Estimates, from a fitted model

# ML-estimated formation enthalpy per atom [eV/atom]; ML-estimated mean atomic volume [Å³ per atom]; ML-estimated rigidity modulus [gigapascals]
La$_4$Al$_3$H$_{21}$ = -0.39, 10.0, 41.7
LaAl$_{0.17}$Ni$_{4.83}$ (No. 191) = -0.28, 14.4, 61
AlSi$_2$ = 0.03, 17.4, 45.2
Ba$_4$H$_6$Se = -0.95, 21, 20.3
In$_{0.29}$Fe$_{1.71}$O$_3$ = -1.71, 10.6, 72
MgRuO$_3$ = -1.90, 10.3, 73
Na$_6$Te$_2$ClO$_8$F = -1.89, 15.0, 21.4
ScCa$_3$ = 0.02, 38, 11.0
BiS0.64Se0.36I = -0.39, 31, 12.1
ordered K$_{1.5}$Na$_{0.5}$Dy$_3$Cl$_{11}$ = -2.52, 28, 10.3
Al$_3$PtO = -1.46, 13.7, 74
RhS = -0.47, 14.8, 67
NaTl$_3$I$_4$ = -0.82, 39, 7.1
Ta$_3$Zn = -0.05, 17.1, 79
LaIr = -0.65, 23, 25.4
Ti5Ge4 = -0.73, 16.0, 86